Surrogate-model predictions

{"compound": "YCu5(0001) grown on SrAu2O4(110)", "method": "surrogate r2SCAN+rVV10", "remark": "this method failed a lab check: work of separation", "work of separation (WoS) [J/m2]": 4.25}
{"compound": "ZrMo2(110) grown on Dy2O3(110)", "method": "surrogate r2SCAN+rVV10", "remark": "this method failed a lab check: work of separation", "work of separation (WoS) [J/m2]": 2.29}
{"compound": "Ni3Ge(111) grown on YZn(100)", "method": "surrogate r2SCAN+rVV10", "work of separation (WoS) [J/m2]": 3.37}
{"compound": "Ca(111)/CaO(001) stack", "method": "surrogate r2SCAN+rVV10", "remark": "this method failed a lab check: a work of adhesion's change between two substrates", "interfacial cleavage energy [J/m2]": 0.58}
{"compound": "TbTe(100) grown on Ba2HfS4(001)", "method": "surrogate r2SCAN+rVV10", "remark": "this method failed a lab check: work of separation", "work of separation (WoS) [J/m2]": 0.5}
{"compound": "Pd(110) grown on RbSmO2(10-14)", "method": "surrogate r2SCAN+rVV10", "remark": "this method failed a lab check: work of separation", "work of separation (WoS) [J/m2]": 1.47}
{"compound": "Rh(100) grown on TiC(100)", "method": "surrogate r2SCAN+rVV10", "work of separation (WoS) [J/m2]": 3.66}
{"compound": "Hf2Si(101) grown on YTaO4(010)", "method": "surrogate r2SCAN+rVV10", "remark": "this method failed a lab check: work of separation", "work of separation (WoS) [J/m2]": 1.55}
{"compound": "P-3m1 HfSe2(0001) on F-43m CdTe(110)", "method": "surrogate r2SCAN+rVV10", "work of separation (WoS) [J/m2]": 0.2}
{"compound": "Mo2C(101) grown on hexagonal MoTe2(0001)", "method": "surrogate r2SCAN+rVV10", "remark": "this method failed a lab check: work of separation", "work of separation (WoS) [J/m2]": 1.5}
{"compound": "R-3m CuGaO2(01-12) on P63/mmc AgAlO2(10-10)", "method": "surrogate r2SCAN+rVV10", "work of separation (WoS) [J/m2]": 1.21}
{"compound": "I4/mcm CoSn2(101) on P6/mmm YCo5(10-10)", "method": "surrogate r2SCAN+rVV10", "work of separation (WoS) [J/m2]": 2.86}
{"compound": "Fd-3m Si(100) on P-31m PbSb2O6(10-12)", "method": "surrogate r2SCAN+rVV10", "work of separation (WoS) [J/m2]": 2.54}
{"compound": "TmAu(111) grown on Ba2Nb5O9(001)", "method": "surrogate r2SCAN+rVV10", "work of separation (WoS) [J/m2]": 2.28}
{"compound": "CuAu3(111) grown on Rh(111)", "method": "surrogate r2SCAN+rVV10", "work of separation (WoS) [J/m2]": 3.23}
{"compound": "Fdd2 PdF4(100) on R-3c GaF3(10-14)", "method": "surrogate r2SCAN+rVV10", "work of separation (WoS) [J/m2]": 0.98}